Machine-learning estimates, not calculations

ML-HSE06 hybrid DFT run on 4H-SiC in P63mc, B on Si's site next to interstitial N finished: binding energy (> 0 is attractive) for n-type limit, EF = Ec = 0.38 eV